{"formula": "P6_3/m Ba4Ta2O9(0001) on top of P6_3/mmc BaAgP(11-20), lattice match 2", "xc": "ML-r2SCAN+rVV10 with HSE06 band edges", "valence band offset (Ba4Ta2O9 relative to BaAgP) [eV]": -3.27}